Predictions of a model fitted to DFT (not simulated directly).

Within ML-r2SCAN+rVV10 with HSE06 band edges, R-3m LiPb(11-20) on I41/a CaZnF4(101) (remark: this method failed a lab check) is found to have a p-type Schottky barrier height of 6.45 eV. Within ML-r2SCAN+rVV10 with HSE06 band edges, Pm-3m CoAl(110) on I4/mmm Sr4P2O(001) (remark: this method failed a lab check) is found to have a p-type Schottky barrier height of 1.48 eV. Within ML-r2SCAN+rVV10 with HSE06 band edges, the cubic iron rhodium (110)/orthorhombic Ca3SiO (110) contact, fit 3 (remark: this method failed a lab check) is found to have a p-type Schottky barrier height of -0.17 eV. Within ML-r2SCAN+rVV10 with HSE06 band edges, Cmcm Pd3Te2(110) on P63mc AlN(11-20) (remark: this method failed a lab check) is found to have a p-type Schottky barrier height of 2.40 eV. Within ML-r2SCAN+rVV10 with HSE06 band edges, the MAX-phase Ti2AlN (0001)/orthorhombic calcium metaborate (001) contact (remark: this method failed a lab check) is found to have a p-type Schottky barrier height of 5.44 eV. Within ML-r2SCAN+rVV10 with HSE06 band edges, the tetragonal titanium aluminide (101)/rhombohedral RbPrSe2 (0001) contact (remark: this method failed a lab check; 4f levels left out) is found to have a p-type Schottky barrier height of 0.00 eV. Within ML-r2SCAN+rVV10 with HSE06 band edges, the bcc lithium (110)/rhombohedral cesium dichloroiodide (01-12) contact (remark: this method failed a lab check) is found to have a p-type Schottky barrier height of 2.19 eV. Within ML-r2SCAN+rVV10 with HSE06 band edges, the tetragonal niobium arsenide (103)/stannite Cu2CdSnTe4 (001) contact (remark: this method failed a lab check) is found to have a p-type Schottky barrier height of 0.24 eV. Within ML-r2SCAN+rVV10 with HSE06 band edges, Fm-3m Pt(111) on Fm-3m BaTe(100) (remark: this method failed a lab check) is found to have a p-type Schottky barrier height of 1.37 eV. Within ML-r2SCAN+rVV10 with HSE06 band edges, the hexagonal tungsten carbide (11-20)/tetragonal Ca4As2O (001) contact, fit 2 (remark: this method failed a lab check) is found to have a p-type Schottky barrier height of 1.34 eV. Within ML-r2SCAN+rVV10 with HSE06 band edges, the bcc tantalum (110)/rhombohedral potassium bromate (11-20) contact (remark: this method failed a lab check) is found to have a p-type Schottky barrier height of 2.57 eV. Within ML-r2SCAN+rVV10 with HSE06 band edges, the trigonal titanium diselenide (0001)/hexagonal copper scandium oxide (10-10) contact (remark: this method failed a lab check) is found to have a p-type Schottky barrier height of 0.85 eV. the orthorhombic copper germanium telluride (010)/cubic lithium antimonide (110) contact, fit 2 was studied in ML-r2SCAN+rVV10 with HSE06 band edges (remark: this method failed a lab check), where its p-type Schottky barrier height equals 0.24 eV. the hexagonal cobalt (0001)/rhombohedral aluminum fluoride (0001) contact was studied in ML-r2SCAN+rVV10 with HSE06 band edges (remark: this method failed a lab check), where its p-type Schottky barrier height equals 7.01 eV. P21/m MoTe2(001) on C2/m ZnV2O6(10-1) was studied in ML-r2SCAN+rVV10 with HSE06 band edges (remark: this method failed a lab check), where its p-type Schottky barrier height equals 3.12 eV. the L12 HfIr3 (110)/cubic bismuth orthosilicate (110) contact was studied in ML-r2SCAN+rVV10 with HSE06 band edges (remark: this method failed a lab check), where its p-type Schottky barrier height equals 2.66 eV.